Estimated by a model fitted to DFT

| crystal | theory | remark | work of interfacial separation [J/m^2] |
|---|---|---|---|
| Ccce AuSn₄ (001)/P6₃/mmc MoSe₂ (0001) interface | ML-r2SCAN+rVV10 | this method failed a lab check: work of separation | 0.4 |
| Fm-3m HfB12(111) on Im-3m Mo(111) | ML-r2SCAN+rVV10 | - | 5.6 |
| Pm-3m SrZrO3(100) on R-3m KYS2(10-14) | ML-r2SCAN+rVV10 | - | 1.5 |
| Fm-3m Cu(100) on I-42m Ag2ZnSnS4(001) | ML-r2SCAN+rVV10 | this method failed a lab check: work of separation | 1.3 |
| Fd-3m YRh2(100) on I4/mmm WSi2(110) | ML-r2SCAN+rVV10 | - | 3.7 |
| Fd-3m ZrW2(110) on R-3c LaAlO3(11-20) | ML-r2SCAN+rVV10 | this method failed a lab check: work of separation | 2.5 |
| P63/mmc Ta4AlC3(0001) on P63/mmc MnAs(10-11) | ML-r2SCAN+rVV10 | - | 3.5 |
| R3̄m La₂GeI₂ (0001)/R3̄m RbHoO₂ (101̄4) interface | ML-r2SCAN+rVV10 | - | 0.3 |
| Pnma HfSi (001)/Cmcm Pd₃Te₂ (021) interface | ML-r2SCAN+rVV10 | - | 2.5 |
| R3̄m Bi (011̄5)/Fd3̄m Si (111) interface | ML-r2SCAN+rVV10 | this method failed a lab check: work of separation | 1.6 |
| Pnma Ni₃B (010)/Pnma Ru₄Si₃ (010) interface | ML-r2SCAN+rVV10 | - | 4.5 |
| Pm3̄m TiIr₃ (100)/R3̄m Bi₂GeTe₄ (0001) interface | ML-r2SCAN+rVV10 | this method failed a lab check: work of separation | 2 |
| I4/mmm CsAuCl₃ (112)/P2/c ScTaO₄ (110) interface | ML-r2SCAN+rVV10 | - | 0.3 |
| Cmcm NiB(010) on R3m CsGeI3(11-20) | ML-r2SCAN+rVV10 | this method failed a lab check: work of separation | 0.5 |
| P6/mmm YGa₂ (112̄0)/Cmcm ZrSi₂ (010) interface | ML-r2SCAN+rVV10 | - | 2.8 |
| Ia3̄ Gd₂O₃ (110)/R3̄c LaAlO₃ (101̄4) interface | ML-r2SCAN+rVV10 | - | 1.7 |